ML-r2SCAN+U+rVV10 predicts that the (100) surface of ScO(ClO4) (C2/c) has a γ_surf of 0.3 J m⁻².

ML-RPBE gives the orthorhombic intermetallic Zr6Fe10Ru5Pt3 (011) surface (Amm2) a γ_surf of 2.0 J m⁻².